Estimated by a model fitted to DFT

compound & method & remark & work of separation [J/m²] \\
\hline
tetragonal LaCuOSe(102) grown on cubic Li$_2$AgSb(110) & estimated r²SCAN+rVV10 & - & 0.9 \\
hexagonal NbN(10$\bar{1}$1) grown on CrB-type TaB(111) & estimated r²SCAN+rVV10 & - & 4.4 \\
rhombohedral LiPb(11$\bar{2}$0) grown on tetragonal Bi$_2$O$_2$Se(103) & estimated r²SCAN+rVV10 & this method failed a lab check: work of separation & 0.94 \\
tetragonal Hf$_3$Si$_2$(110) grown on hexagonal Ru$_7$B$_3$(10$\bar{1}$0) & estimated r²SCAN+rVV10 & - & 5.69 \\
cubic RuAl(110) grown on cubic BaF$_2$(111) & estimated r²SCAN+rVV10 & this method failed a lab check: work of separation & 0.59 \\
tetragonal WSi$_2$(001) grown on hexagonal AuSn(10$\bar{1}$1) & estimated r²SCAN+rVV10 & - & 2.23 \\
P42/mnm TiO2(101) on P212121 BaSiO3(001) & estimated r²SCAN+rVV10 & - & 1.14 \\
P4/mbm Mo3B2(100) on Im-3m Ra(110) & estimated r²SCAN+rVV10 & - & 1.75 \\
hexagonal PtSn(10$\bar{1}$0) grown on orthorhombic LaScO$_3$(100) & estimated r²SCAN+rVV10 & this method failed a lab check: work of separation & 1.1 \\
Fm-3m PaN(100) on I-42d CuBS2(101) & estimated r²SCAN+rVV10 & this method failed a lab check: work of separation & 1.72 \\
P21/c LaTaO4(100) on R-3m NaLuS2(10-14) & estimated r²SCAN+rVV10 & - & 1.15 \\
P-3m1 Ba3MgNb2O9(0001) on P-3m1 MgAl2C2(0001) & estimated r²SCAN+rVV10 & - & 1.56 \\
hexagonal Al$_5$C$_3$N(0001) grown on hexagonal InGaO$_3$(0001) & estimated r²SCAN+rVV10 & - & 1.31 \\
cubic CaS(100) grown on orthorhombic PbZrO$_3$(001) & estimated r²SCAN+rVV10 & - & 1.65 \\
cubic Rb$_2$O(110) grown on rhombohedral AgScO$_2$(01$\bar{1}$2) & estimated r²SCAN+rVV10 & - & 1 \\
CsCl-type YbIn(111) grown on SiC(110) [F$\bar{4}$3m] & estimated r²SCAN+rVV10 & this method failed a lab check: work of separation & 2.37 \\
Fm-3m Yb(111) on C2/m TiO(20-1) & estimated r²SCAN+rVV10 & - & 1.39 \\
fcc Au(100) grown on hexagonal K$_3$Sb(10$\bar{1}$1) & estimated r²SCAN+rVV10 & this method failed a lab check: work of separation & 1.22 \\
Fm-3m Xe(111) on C2/c BiO2(100) & estimated r²SCAN+rVV10 & - & 0.14 \\
cubic LaCd(110) grown on monoclinic LaNbO$_4$(010) & estimated r²SCAN+rVV10 & this method failed a lab check: work of separation & 1.04 \\
Ce(001)/TiC(110) interface & estimated r²SCAN+rVV10 & this method has passed no lab check, and failed one on pairs that react & 4.19 \\
Pm-3m CoGa(110) on Pm-3m TmMg(110) & estimated r²SCAN+rVV10 & - & 3.04 \\
Pm-3m SrMg(100) on Fm-3m ScN(100) & estimated r²SCAN+rVV10 & this method failed a lab check: work of separation & 1.04 \\
cubic Mo$_3$Ge(110) grown on fcc Pd(100) & estimated r²SCAN+rVV10 & - & 4.82 \\
orthorhombic Ti$_9$Se$_2$(100) grown on CsCl-type TbZn(100) & estimated r²SCAN+rVV10 & - & 3.17 \\
CuAu(101)/W-terminated W$_2$B(001) interface & estimated r²SCAN+rVV10 & this method has passed no lab check, and failed one on pairs that react & 4.17 \\
K(110)/K-terminated KMgF$_3$(001) interface & estimated r²SCAN+rVV10 & this method failed a lab check: a work of adhesion's change between two substrates & 0.18 \\
NaCl-type NdSb(100) grown on cubic RbH(100) & estimated r²SCAN+rVV10 & this method failed a lab check: work of separation & 0.53 \\
rhombohedral BaSnF6 (11-20)/rhombohedral Cs2O (0001) stack & estimated r²SCAN+rVV10 & - & 0.46 \\
cubic ZrN(100) grown on tetragonal TmOI(001) & estimated r²SCAN+rVV10 & this method failed a lab check: work of separation & 0.81 \\
tetragonal Sn(100) grown on orthorhombic MoO$_3$(100) & estimated r²SCAN+rVV10 & this method failed a lab check: work of separation & 0.56 \\
P4/mmm MnAl(001) on C2/m Y2Si2O7(110) & estimated r²SCAN+rVV10 & this method failed a lab check: work of separation & 1.23 \\